film of Tl(0001) on Mo-terminated MoB2(0001) by ML-r2SCAN+rVV10 (remark: this method failed a lab check) → ideal work of separation (W_sep) 2.32 J m-2
film of Cd(0001) on NaTaO3(120) by ML-r2SCAN+rVV10 (remark: this method failed a lab check) → ideal work of separation (W_sep) 0.35 J m-2
film of Zr(0001) on LiYF4(112) by ML-r2SCAN+rVV10 (remark: this method failed a lab check) → ideal work of separation (W_sep) 0.96 J m-2
film of RuAl(110) on ε-TaN-type TaN(11−20) by ML-r2SCAN+rVV10 (remark: this method failed a lab check) → ideal work of separation (W_sep) 2.90 J m-2
film of CoAl(110) on MoSi2(001) by ML-r2SCAN+rVV10 (remark: this method failed a lab check) → ideal work of separation (W_sep) 3.73 J m-2
film of Rh(111) on Sn-terminated Zr2SnC(0001) by ML-r2SCAN+rVV10 (remark: this method failed a lab check) → ideal work of separation (W_sep) 3.87 J m-2
CuPd(110) on Pt2Si(101) (ThH2 structure) by ML-r2SCAN+rVV10 (remark: this method failed a lab check) → ideal work of separation (W_sep) 2.97 J m-2
film of CoAl(110) on MgWO4(010) by ML-r2SCAN+rVV10 (remark: this method failed a lab check) → ideal work of separation (W_sep) 0.73 J m-2
film of Hf(0001) on WC-terminated W2C(110) by ML-r2SCAN+rVV10 (remark: this method failed a lab check) → ideal work of separation (W_sep) 5.07 J m-2
film of Li(110) on B-terminated TiB2(0001) by ML-r2SCAN+rVV10 (remark: this method failed a lab check) → ideal work of separation (W_sep) 3.85 J m-2
film of Be(0001) on TaN-terminated ε-TaN-type TaN(0001) by ML-r2SCAN+rVV10 (remark: this method failed a lab check) → ideal work of separation (W_sep) 2.38 J m-2
film of Pd(001) on Ti-terminated Ti3SiC2(0001) by ML-r2SCAN+rVV10 (remark: this method failed a lab check) → ideal work of separation (W_sep) 5.77 J m-2